Ni3IrMg2 (P6_3/mmc, hexagonal); ML-r2SCAN; estimated bandgap: 0.00 eV
NiTaZr (P4/nmm, tetragonal); ML-r2SCAN; bulk elastic modulus: 162 GPa
TiSi (001) with an Al3Sc (111) overlayer; ML-r²SCAN+rVV10 (remark: this method failed a lab check); work of separation W_sep: 2.42 J/m2
RbAl31O64 (Cm, monoclinic); ML-r2SCAN; estimated bandgap: 3.53 eV
AgBa2PN (P2_1/m, monoclinic); ML-HSE06; estimated bandgap: 0.00 eV
1L-ZrS3/Mg (0001); ML-r²SCAN+rVV10 with HSE06 band edges (remark: this method failed a lab check); φ_Bn: 0.01 eV
LaTa2Nb8IrO7 (P-31c); ML-r2SCAN; enthalpy of formation: -1.90 eV/atom
AlGe2N3 (Pmn2_1, orthorhombic); ML-r2SCAN; estimated bandgap: 1.85 eV
Nb2SiTe4 (P2_1/c, monoclinic), H(i); ML-r²SCAN+rVV10 with HSE06 band edges (remark: further charges may be stable); (+/0) donor level above the valence band: 0.14 eV
Al(Mn) alloy at 400 K; ML-r2SCAN; grain boundary segregation free energy: -0.10 eV
a-Ga2O3–In2O3–SnO2–ZnO (26.5 mol% Ga2O3, 20.6 mol% In2O3, 35.3 mol% SnO2, 17.6 mol% ZnO); ML-r2SCAN (remark: a learned potential made the glass); static dielectric constant ε_0: 14.1
a-Te0.92La0.08O1.38N0.39; an ML model of a learned potential; density ρ: 4.85 g/cm³
Li2Cu2O3 (I41/amd), Li and Cu on each other's sites, charge: 0; ML-r2SCAN; total energy change on exchanging the positions of two nearby atoms: 0.62 eV
magnesium telluride (P6_3/mmc, hexagonal), Pd(Mg); ML-r²SCAN+rVV10 with HSE06 band edges (remark: further charges may be stable); (0/−) acceptor level above the valence band: 0.81 eV
ScGe2 (010)/NaMgF3 (010) interface; ML-r²SCAN+rVV10 with HSE06 band edges (remark: this method failed a lab check); φ_Bn: 1.80 eV
two-layer AcSe3 slab; ML-r²SCAN+rVV10 (remark: this method failed a lab check); ideal work of separation: 0.324 J/m2
InP–In0.8125Ga0.1875As0.375P0.625 heterointerface, strained to GaSb (110); ML-HSE06+SOC (remark: this method failed a lab check); conduction-band edge of In0.8125Ga0.1875As0.375P0.625 above that of InP: -0.16 eV
hexagonal MoTe2 (0001)/BeO (11-20) stack; ML-r²SCAN+rVV10 with HSE06 band edges; valence-band edge of MoTe2 above that of BeO: 3.45 eV
FeTi6SbO16 (C2/m); ML-HSE06; ε_∞: 5.63
CoFeO3 (P6_3cm, hexagonal); ML-r²SCAN+U; electron band mass: 5.4 m_0
a-La0.6Si0.34Al0.06O1.32N0.23; ML-r2SCAN (remark: a learned potential made the glass); formation energy per atom (ΔE_f): -3.13 eV/atom
Ti3Lu2B4O15 (Cmcm, orthorhombic); ML-HSEsol; ε_∞: 3.92
InRhHo (P-62m, hexagonal); ML-r2SCAN; shear modulus μ: 31.2 GPa
Ir3Sn7 (Im-3m); ML-r2SCAN (remark: without LO-TO splitting); ω_max(Γ): 216 cm⁻¹